Compound; Symmetry; System; Theory; Remark; Result
a-Al12Ge13S75; -; -; ML-r²SCAN+D3; a learned potential made the glass; formation energy E_f -0.35 eV per atom
In0.9375Ga0.0625As/GaAs0.25Sb0.75 on InP(001); -; -; ML-HSE06+SOC; this method failed a lab check; CBO (GaAs0.25Sb0.75 − In0.9375Ga0.0625As) 0.80 eV
ZrC(100) contact to 1L-h-BN; -; -; ML-r²SCAN+rVV10; -; unrelaxed W_sep 0.36 J/m²
LaHf/ZrO2 interface; -; -; ML-DFT-r2SCAN; "a learned potential made the glass; this method failed a lab check"; WF_eff 3.58 eV
a-(SiO2)0.857(Y2O3)0.143; -; -; ML-DFT-r2SCAN; a learned potential made the glass; formation energy E_f -3.12 eV per atom
cubic CuBr(110)/cubic BAs(110); -; -; ML-r²SCAN+rVV10; this method failed a lab check; separation work 0.77 J/m²
CaZrO3/Sr0.5Ca0.5Zr0.5Hf0.5O3 on PbSnO3(001); -; -; an ML model of a dielectric-dependent hybrid+SOC; this method failed a lab check; CBO (Sr0.5Ca0.5Zr0.5Hf0.5O3 − CaZrO3) 0.04 eV
Zn2Si2O5(OH)2·H2O; Fdd2; -; ML-DFT-r2SCAN; without LO-TO splitting; top zone-centre optical mode 3540 1/cm
amorphous As22Si15S45Se18; -; -; ML-r²SCAN+D3; a learned potential made the glass; formation energy E_f -0.28 eV per atom
Ag4Sn; P-1; (010) surface; ML-RPBE; -; vacuum work function 4.18 eV
InxGa1−xN (x = 0.3125)/AlN on GaN(0001); -; -; ML-HSE06+SOC; this method failed a lab check; VBO (In0.3125Ga0.6875N − AlN) 0.90 eV
a-Ag37Se63; -; -; ML-r²SCAN+rVV10; a learned potential made the glass; volumetric mass density 6.44 g/cc